Neural-network predictions (not simulated directly).

Calculations on the Zn(0001)–1L SnS interface with ML-r2SCAN+rVV10 with HSE06 band edges (remark: this method failed a lab check) yield an n-SBH of 0.89 eV.

With ML-r2SCAN+rVV10 with HSE06 band edges, we obtain for monolayer MoTe2 on Al(110) (remark: this method failed a lab check) an n-SBH of 0.45 eV.

With ML-r2SCAN+rVV10 with HSE06 band edges, we obtain for the Mg(0001)–1L HfSe2 interface (remark: this method failed a lab check) an n-SBH of 0.19 eV.

Calculations on the Pb(100)–1L HfS2 interface with ML-r2SCAN+rVV10 with HSE06 band edges (remark: this method failed a lab check) yield an n-SBH of 0.26 eV.

With ML-r2SCAN+rVV10 with HSE06 band edges, we obtain for the In(101)–1L PtTe2 interface (remark: this method failed a lab check) an n-SBH of 0.60 eV.

Calculations on the Ta2Se–1L MoSSe (Se side down) interface with ML-r2SCAN+rVV10 with HSE06 band edges (remark: this method failed a lab check) yield an n-SBH of 0.41 eV.

Calculations on the Au(100)–1L BiOCl interface with ML-r2SCAN+rVV10 with HSE06 band edges (remark: this method failed a lab check) yield an n-SBH of 0.00 eV.

With ML-r2SCAN+rVV10 with HSE06 band edges, we obtain for the TiTe2–1L MoSe2 interface (remark: this method failed a lab check) an n-SBH of 1.15 eV.

Calculations on monolayer BiOCl on Ti2CCl2 with ML-r2SCAN+rVV10 with HSE06 band edges (remark: this method failed a lab check) yield an n-SBH of 0.04 eV.

With ML-r2SCAN+rVV10 with HSE06 band edges, we obtain for monolayer MoSSe (Se side down) on NbN(100) (remark: this method failed a lab check) an n-SBH of 0.35 eV.

With ML-r2SCAN+rVV10 with HSE06 band edges, we obtain for the Sb(01-12)–1L SnSe2 interface (remark: this method failed a lab check) an n-SBH of 0.13 eV.

Calculations on the Au(111)–1L WSi2N4 interface with ML-r2SCAN+rVV10 with HSE06 band edges (remark: this method failed a lab check) yield an n-SBH of 1.56 eV.